1. NiZn on CdTe(001): ML-r²SCAN areal energy density of the interface 0.87 J/m^2
2. YIn on InGaP2 (001): ML-r²SCAN areal energy density of the interface -0.99 J/m^2
3. TlAgTe (thallium silver telluride) [Pnma, No. 62], V_Tl: ML-HSE (remark: further charges may be stable) charge-state transition level (0/-) referenced to the VBM 0.00 eV
4. Hg6Zn6Mg3Se10S5 [R3m, No. 160], Zn_Mg + Mg_Zn antisite pair, charge: 0: ML-r2SCAN+rVV10 site-exchange energy for two neighboring atoms -0.24 eV